ML-DFT (r2SCAN) gives the HfSiO4/Bi3Ni interface, with 4.5 O/nm² at the interface (remark: a learned potential made the glass; this method failed a lab check) an effective work function (EWF) of 5.01 eV.
ML-DFT (r2SCAN) predicts that crystalline GaN on amorphous HfO2 (remark: a learned potential made the glass; this method failed a lab check) has an effective work function (EWF) of 4.14 eV.
ML-DFT (r2SCAN) predicts that the SiO2/Ba3Ru interface (remark: a learned potential made the glass; this method failed a lab check) has an effective work function (EWF) of 2.79 eV.
ML-DFT (r2SCAN) gives the Al2O3/largely disordered AuRu interface, with 4.5 O/nm² at the interface (remark: a learned potential made the glass; this method failed a lab check) an effective work function (EWF) of 5.99 eV.
ML-DFT (r2SCAN) predicts that the HfO2/Pt3Co interface (remark: a learned potential made the glass; this method failed a lab check) has an effective work function (EWF) of 5.00 eV.
ML-DFT (r2SCAN) gives the ZrO2/crystalline TiScN2 interface, with 4.5 O/nm² at the interface (remark: a learned potential made the glass; this method failed a lab check) an effective work function (EWF) of 4.07 eV.
ML-DFT (r2SCAN) gives the HfSiO4/crystalline Ta3ZrC4 interface (remark: a learned potential made the glass; this method failed a lab check) an effective work function (EWF) of 4.22 eV.
ML-DFT (r2SCAN) predicts that the SiO2/WV interface (remark: a learned potential made the glass; this method failed a lab check) has an effective work function (EWF) of 4.04 eV.